{"formula": "monolayer BiOCl on a Tl (0001) electrode", "xc": "ML-r2SCAN+rVV10", "unrelaxed work of separation [J/m²]": 0.33}
{"formula": "monolayer Bi2Se3 on CuZn(110)", "xc": "ML-r2SCAN+rVV10", "unrelaxed work of separation [J/m²]": 1.03}
{"formula": "monolayer BiOI on a Re (10-10) electrode", "xc": "ML-r2SCAN+rVV10", "unrelaxed work of separation [J/m²]": 0.81}
{"formula": "monolayer Bi2Se3 on a Cu (100) electrode", "xc": "ML-r2SCAN+rVV10", "unrelaxed work of separation [J/m²]": 1.52}